Estimated by a model fitted to DFT

Calculations on a complex of an interstitial Fe atom and the Sc_Hf substitutional defect at nearest-neighbour separation in m-HfO2 with ML-estimated HSE06 yield a reaction energy gain for Sc_Hf(-1) + Fe_i(+3) → Sc_Hf–Fe_i(+2) of 1.14 eV.